Machine-learning estimates for materials that may not exist

amorphous Mg0.53Si0.41Sc0.06OxNy (N/(N+O) = 0.54) by ML-r2SCAN+rVV10 (remark: a learned potential made the glass) → formation energy -2.00 eV per atom
amorphous Si47H53 at 1.506 g/cm³ by ML-r2SCAN+rVV10 (remark: a learned potential made the glass) → formation energy 0.11 eV per atom
amorphous Fe48Si40La12 oxynitride with 20% N by ML-r2SCAN+rVV10 (remark: a learned potential made the glass) → formation energy -2.34 eV per atom
amorphous As34P21Se18Te27 by ML-r2SCAN+rVV10 (remark: a learned potential made the glass) → formation energy 0.10 eV per atom
amorphous Si0.5Ca0.27Zr0.23OxNy (N/(N+O) = 0.34) by ML-r2SCAN+rVV10 (remark: a learned potential made the glass) → formation energy -2.59 eV per atom
Cr94Ni6 glass (3.218 g/cc) by ML-r2SCAN+rVV10 (remark: a learned potential made the glass) → formation energy 0.51 eV per atom
amorphous Ir39Ta38Hf17Al6 oxide by ML-r2SCAN+rVV10 (remark: a learned potential made the glass) → formation energy -2.62 eV per atom
amorphous Co54Cr29Hf17 by ML-r2SCAN (remark: a learned potential made the glass) → formation energy 0.14 eV per atom
amorphous Al36H38Y26 at 2.321 g/cm³ by ML-r2SCAN+rVV10 (remark: a learned potential made the glass) → formation energy -0.42 eV per atom
amorphous Hf0.59Al0.26Sc0.15O1.795 by ML-r2SCAN+rVV10 (remark: a learned potential made the glass) → formation energy -3.63 eV per atom
amorphous Al0.65Y0.18Si0.17OxNy (N/(N+O) = 0.11) by ML-r2SCAN+rVV10 (remark: a learned potential made the glass) → formation energy -3.07 eV per atom
amorphous Ag23Ge31S46 by ML-r2SCAN+rVV10 (remark: a learned potential made the glass) → formation energy -0.16 eV per atom